Machine-learning estimates, not calculations

According to ML-r2SCAN+rVV10, Fm-3m ScAs(100) on R-3m Bi(0001) has a work of separation of 0.54 J/m². According to ML-r2SCAN+rVV10, Al(100) on CdCl2(0001) (remark: this method failed a lab check: work of separation) has a work of separation of 0.24 J/m². At the ML-r2SCAN+rVV10 level, Lu(0001) on Ti2InN(0001) shows a work of separation of 3.3 J/m². According to ML-r2SCAN+rVV10, Fe3Al(111) on trigonal La2O3(0001) (remark: this method failed a lab check: work of separation) has a work of separation of 2.41 J/m². At the ML-r2SCAN+rVV10 level, NbAs(001) on RuS2(100) (remark: this method failed a lab check: work of separation) shows a work of separation of 3.03 J/m². According to ML-r2SCAN+rVV10, Zr5Te4(110) on Rh(100) has a work of separation of 2.74 J/m². According to ML-r2SCAN+rVV10, CuTe(001) on Ba3SnO(100) has a work of separation of 1.35 J/m². According to ML-r2SCAN+rVV10, Pbcn W2C(010) on R-3m CdCN2(01-12) (remark: this method failed a lab check: work of separation) has a work of separation of 2.07 J/m². According to ML-r2SCAN+rVV10, Pbcn AlTaO4(010) on F-43m ScPdSb(110) has a work of separation of 1.16 J/m². According to ML-r2SCAN+rVV10, HfC(100) on K(100) has a work of separation of 0.55 J/m². According to ML-r2SCAN+rVV10, Ir4Si5(001) on SrMg2Bi2(10-11) (remark: this method failed a lab check: work of separation) has a work of separation of 1.25 J/m². At the ML-r2SCAN+rVV10 level, FeRh(110) on ThNi2(10-10) shows a work of separation of 3.85 J/m². At the ML-r2SCAN+rVV10 level, GeAsSe(001) on ZrGeO4(001) shows a work of separation of 0.41 J/m². At the ML-r2SCAN+rVV10 level, Nb2C(100) on Ta2B(101) shows a work of separation of 4.24 J/m². At the ML-r2SCAN+rVV10 level, V3B2(201) on Zr2InN(0001) shows a work of separation of 4.38 J/m². At the ML-r2SCAN+rVV10 level, Pbca ZnSb(010) on Fd-3m ZnFe2O4(110) shows a work of separation of 1.09 J/m².